Predictions of a model fitted to DFT for materials that may not exist (not simulated directly).

[ML-r2SCAN] RbScSiTe4(130) surface (space group I222, #23): surface energy = 0.2 J/m2
[ML-r2SCAN with hybrid band edges] amorphous Mg2Ta2O7/Si (remark: a learned potential made the glass; this method failed a lab check): electron barrier = 1.2 eV
[ML-r2SCAN+rVV10] Pd(001) on MoSi2(101) (molybdenum disilicide structure) (remark: this method failed a lab check): work of separation = 4.5 J/m²
[ML-r2SCAN] Au2RuTe3 (space group C2/c, #15): shear modulus = 26 GPa
[an ML model of a learned potential] amorphous silicon yttrium aluminum oxynitride (Si0.57Y0.37Al0.06O1.365N0.28): density = 3.6 g/cm³
[ML-r2SCAN] BaAgGa6 (space group P4/mmm, #123): predicted band gap = 0.0 eV
[ML-r2SCAN+rVV10] amorphous Si0.74Li0.26O1.61 (remark: a learned potential made the glass): Young's modulus = 66 GPa
[ML-r2SCAN with HSE06 band edges] RuP3 (space group P-1, #2), substitutional Ge on the P site, optimal growth conditions for forming the defect (remark: further charges may be stable): formation energy with Fermi level in mid gap = 0.6 eV